Machine-learning estimates, not calculations

At the ML-r²SCAN+rVV10 level, P4/nmm SmSF(001) with a Fm-3m BaSe(100) overlayer shows a work of separation of 0.31 J m⁻². According to ML-r²SCAN+rVV10, Ibam SiSe2(010) with an Immm K2PtS2(011) overlayer has a work of separation of 0.23 J m⁻².